# A fitted model's guesses for known or invented materials (not calculations)

ML-HSE06 predicts that the Zn self-interstitial (Zn_i) in Zn7BeO8 [No. 8] (remark: further charges may be stable) has a (+1/0) CTL above the VBM of 2.92 eV.

ML-HSE06 gives a H interstitial (H_i) in CdAg2GeTe2Se2 [No. 5] (remark: further charges may be stable) a (+1/0) CTL above the VBM of 0.78 eV.